Pm-3m PrHg(100) on Pa-3 MgSe2(100) was studied in ML-r2SCAN+rVV10 with HSE06 band edges (remark: this method failed a lab check; 4f levels left out), where its n-type Schottky barrier height equals 0.87 eV.

Within ML-HSE, v_{In} in InZnAgTe3 [No. 8] (remark: further charges may be stable) is found to have a (0/-1) defect level above the top of the valence band of 0.06 eV.

B on Si's site in Ca4Al2Si2O11 [C2] was studied in ML-HSE (remark: further charges may be stable), where its (0/-1) defect level above the top of the valence band equals 0.98 eV.

Within ML-r2SCAN with HSE06's shift, a-P-S (46 at.% S, balance P) (remark: a learned potential made the glass; this method failed a lab check) is found to have a predicted E_Tauc of 2.25 eV.